Compound	Space group	System	Method	Result
Ba7RaAu4Cl8O8	P-1, #2	temperature: 300 K	ML-r2SCAN	isotopically pure lattice thermal conductivity 0.92 W/(m K)
Ba6Si4Ge2TeSe5	P2_1/m, #11	temperature: 300 K	ML-r2SCAN	isotopically pure lattice thermal conductivity 0.85 W/(m K)
HgCd2ZnSb4	Pc	temperature: 300	ML-r2SCAN	mean lattice thermal conductivity with one isotope of each element at 300 K by the Boltzmann equation in r2SCAN 0.61 W/(m K)
LiBiMo2O8	I-4	at 300 K	ML-r2SCAN	isotopically pure lattice thermal conductivity 1.44 W/(m K)
CaCrO3	P-1, #2	temperature: 300 K	ML-r2SCAN+U	isotopically pure lattice thermal conductivity 6.3 W/(m K)
Ca3SnSe4	P4/mmm, #123	temperature: 300	ML-r2SCAN+rVV10	mean lattice thermal conductivity with one isotope of each element at 300 K by the Boltzmann equation in r2SCAN 4.0 W/(m K)
AgMgGaS3	Cm, #8	-	ML-r2SCAN	mean lattice thermal conductivity with one isotope of each element at 300 K by the Boltzmann equation in r2SCAN 2.41 W/(m K)
AgZrBO4	I-4	-	ML-r2SCAN	mean lattice thermal conductivity with one isotope of each element at 300 K by the Boltzmann equation in r2SCAN 3.3 W/(m K)